Surrogate-model predictions

ML-HSE predicts that In on Cu's site next to N on O's site in Cu2O (Pn-3m) has a binding energy (positive if they attract) (In_Cu(+1) + N_O(0) → In_Cu–N_O(+1)) of 0.44 eV. estimated HSE gives a Sn(Ge)-Te(Ge) pair in diamond-cubic Ge a binding energy (positive if they attract) (Sn_Ge(0) + Te_Ge(+2) → Sn_Ge–Te_Ge(+2)) of 0.06 eV. ML-HSE predicts that a K(Ga)-O(N) pair in wurtzite GaN has a binding energy (positive if they attract) (Fermi level at mid-gap) of 2 eV. ML-HSE predicts that an Al(Hf)-Sn(Hf) pair in ferroelectric orthorhombic HfO2 has a binding energy (positive if they attract) (Al_Hf(-1) + Sn_Hf(0) → Al_Hf–Sn_Hf(-1)) of 0.18 eV. ML-predicted HSE predicts that Sn on Y's site next to interstitial N in cubic Y2O3 (Ia-3) has a binding energy (positive if they attract) (Sn_Y(+1) + N_i(0) → Sn_Y–N_i(+1)) of 0.58 eV. estimated HSE gives a Ga(Sn)-Cu(i) pair in cassiterite (SnO2) a binding energy (positive if they attract) (Ga_Sn(-1) + Cu_i(+1) → Ga_Sn–Cu_i(0)) of 0.9 eV. ML-predicted HSE gives a Cd(Ga)-Y(Ga) pair in cubic GaP a binding energy (positive if they attract) (between neutral defects) of 0.11 eV. surrogate HSE predicts that K on Sr's site next to Sc on Sr's site in tetragonal SrTiO3 (I4/mcm) has a binding energy (positive if they attract) (K_Sr(-1) + Sc_Sr(+1) → K_Sr–Sc_Sr(0)) of -0.03 eV. ML-estimated HSE predicts that Cd on In's site next to Y on Ga's site in InGaZnO4 (P2/m) (an ordered alloy) has a binding energy (positive if they attract) (between neutral defects) of 0.13 eV. surrogate HSE gives F on O's site next to interstitial vanadium (V, which isn't a vacancy) in alpha-Al2O3 (R-3c) a binding energy (positive if they attract) (F_O(+1) + vanadium_i(+3) → F_O–vanadium_i(+4)) of -1.12 eV. ML-estimated HSE gives Ga on P's site next to interstitial N in zinc-blende InP (F-43m) a binding energy (positive if they attract) (between neutral defects) of 1.01 eV. ML-estimated HSE gives an Ag(Ti)-Li(i) pair in rutile TiO2 (P42/mnm) a binding energy (positive if they attract) (Ag_Ti(+1) + Li_i(+1) → Ag_Ti–Li_i(+2)) of 0.16 eV. ML-estimated HSE gives Ti on Hf's site next to Zr on Si's site in HfSiO4 (I41/amd) a binding energy (positive if they attract) (Ti_Hf(-2) + Zr_Si(-1) → Ti_Hf–Zr_Si(-3)) of 0.1 eV. estimated HSE gives a B(C)-Ni(i) pair in 4H-SiC a binding energy (positive if they attract) (between neutral defects) of 1.75 eV. ML-HSE gives a Se(O)-Si(Zr) pair in monoclinic ZrO2 (P21/c) a binding energy (positive if they attract) (Se_O(+4) + Si_Zr(+1) + h⁺ → Se_O–Si_Zr(+6)) of 1.76 eV. ML-HSE gives a Li(In)-Te(As) pair in CuAu-type In0.5Ga0.5As (an ordered alloy) a binding energy (positive if they attract) (between neutral defects) of 1.33 eV. surrogate HSE predicts that a Fe(Al)-Se(N) pair in wurtzite AlN (P63mc) has a binding energy (positive if they attract) (Fermi level at the valence band's top) of 0.08 eV. surrogate HSE gives Al on Zn's site next to Se on O's site in wurtzite ZnO (P63mc) a binding energy (positive if they attract) (between neutral defects) of -0.19 eV. ML-predicted HSE predicts that an Al(Si)-Cl(Si) pair in Si-I has a binding energy (positive if they attract) (between neutral defects) of 2.47 eV. ML-predicted HSE gives a Cd(Ge)-Va(Ge) pair in hexagonal GeO2 a binding energy (positive if they attract) (Cd_Ge(0) + v_Ge(0) → Cd_Ge–v_Ge(0)) of 2.69 eV. ML-estimated HSE gives Zn on W's site next to interstitial Co in 2H-WSe2 (P63/mmc) a binding energy (positive if they attract) (Zn_W(-2) + Co_i(+1) → Zn_W–Co_i(-1)) of 1.17 eV. ML-predicted HSE gives an As(In)-Mg(In) pair in cubic In2O3 a binding energy (positive if they attract) (Fermi level at the host's own trapped hole's level) of 0.06 eV. surrogate HSE predicts that an As(O)-W(Al) pair in rhombohedral perovskite AlLaO3 has a binding energy (positive if they attract) (As_O(+3) + W_Al(+3) → As_O–W_Al(+6)) of -1.11 eV. ML-predicted HSE gives a Si(S)-O(i) pair in zincblende ZnS (F-43m) a binding energy (positive if they attract) (Si_S(-2) + O_i(-2) → Si_S–O_i(-4)) of -1.38 eV.